Task: estimate the ML-r²SCAN result for tetragonal Ca<sub>2</sub>AuIn<sub>7</sub> in P-4m2.
Answer: plasma frequency 4.35 eV

Q: What does ML-HSE give for cubic Sr<sub>2</sub>GaRuO<sub>6</sub> in Fm-3m?
A: The predicted band gap is 2.16 eV.

Task: estimate the ML-r²SCAN result for triclinic Sr<sub>6</sub>Zn<sub>2</sub>CdAs<sub>6</sub> in P-1 (300 K).
Answer: isotopically pure lattice thermal conductivity 1.30 W/(m K)

Q: What does ML-r²SCAN give for tetragonal Pd<sub>4</sub>Pt<sub>5</sub>Bi in I4/mmm?
A: The formation energy is -0.07 eV per atom.

Q: What does ML-r2SCAN+rVV10 with HSE06 band edges give for TiSi<sub>2</sub> (111) [Fddd] on an AlN (11-20) substrate (remark: this method failed a lab check)?
A: The electron barrier is 2.40 eV.

Q: What does ML-r²SCAN give for tetragonal SrRhPdZn<sub>2</sub> in I-4m2?
A: The plasma frequency is 4.12 eV.

Task: estimate the ML-r²SCAN result for a (11-23)-oriented surface of rhombohedral Na<sub>2</sub>RuAsO<sub>6</sub> in R-3.
Answer: surface energy 0.81 J/m²

Q: What does ML-r²SCAN give for orthorhombic AlHf<sub>6</sub>N<sub>4</sub> in Cmcm?
A: The phonon-limited resistivity at 300 K is 57 μΩ cm.

Task: estimate the ML-r²SCAN result for a (42-3)-oriented surface of monoclinic Mg<sub>2</sub>Mo<sub>9</sub>W<sub>3</sub>N<sub>6</sub> in C2/m.
Answer: surface energy 2.45 J/m²

Task: estimate the ML-r²SCAN result for a (112)-oriented surface of monoclinic Bi<sub>4</sub>MgS<sub>7</sub> in Cm.
Answer: surface energy 0.37 J/m²

Task: estimate the ML-r2SCAN+rVV10 with HSE06 band edges result for Sb<sub>Te</sub> in cubic magnesium ditelluride (MgTe<sub>2</sub>) in Pa-3 (at the defect's most favorable μ limit) (remark: further charges may be stable).
Answer: formation energy with Fermi level in mid gap 1.29 eV

Q: What does ML-r²SCAN give for a (20-21)-oriented surface of trigonal NiPtSn<sub>2</sub> in P-3m1?
A: The surface energy is 1.25 J/m².

Q: What does ML-r2SCAN+rVV10 give for AgMg (110)/Ta<sub>2</sub>O<sub>5</sub> (111) (remark: this method failed a lab check)?
A: The work of separation is 1.08 J/m².

Q: What does ML-r2SCAN+U+rVV10 give for HgMn5Br12 in C2/m?
A: The hole mass is 3.16 m_e.

Task: estimate the ML-r2SCAN+rVV10 with HSE06 band edges result for GaAsO<sub>4</sub> (0001) on top of rhombohedral Ga<sub>2</sub>O<sub>3</sub> (0001), fit 2.
Answer: valence offset (film less substrate) -1.00 eV

Task: estimate the ML-r2SCAN+rVV10 with HSE06 band edges result for SnSe<sub>2</sub> monolayer in contact with VN (100) (remark: this method failed a lab check).
Answer: electron barrier 0.04 eV

Task: estimate the ML-r2SCAN+rVV10 with HSE06 band edges result for YB<sub>12</sub> (110) on a Cu<sub>2</sub>SiSe<sub>3</sub> (010) substrate (remark: this method failed a lab check).
Answer: electron barrier 0.69 eV

Q: What does ML-r2SCAN with HSE06 band edges give for a Hf<sub>2</sub>Au/BeTe (110) Schottky contact (remark: this method failed a lab check)?
A: The electron barrier is 1.46 eV.

Task: estimate the ML-r2SCAN+U and HSE06 result for monoclinic CaGaF<sub>5</sub> in C2/c.
Answer: electronic permittivity 1.97

Task: estimate the ML-r²SCAN result for NdCu4P2 in Pnnm, #58.
Answer: shear modulus 59 GPa

Task: estimate the ML-r²SCAN result for neutral V<sub>C</sub> in trigonal ZrHf<sub>3</sub>Ga<sub>2</sub>C<sub>2</sub> in P3m1 (at the C-rich extreme).
Answer: formation energy 3.60 eV

Task: estimate the ML-r²SCAN result for a (210)-oriented surface of orthorhombic Ca<sub>2</sub>MnCu<sub>4</sub>Te<sub>2</sub>Se<sub>3</sub> in Pnma.
Answer: ionization energy 4.45 eV

Task: estimate the ML-r2SCAN+rVV10 result for orthorhombic CaSrMgS<sub>3</sub> in Pnma.
Answer: hole mass 1.34 m_e

Q: What does ML-RPBE give for a (20-1)-oriented surface of monoclinic Zr<sub>2</sub>V<sub>4</sub>Ga<sub>3</sub>N<sub>3</sub> in C2/c?
A: The adsorption energy of CO by RPBE is -1.52 eV.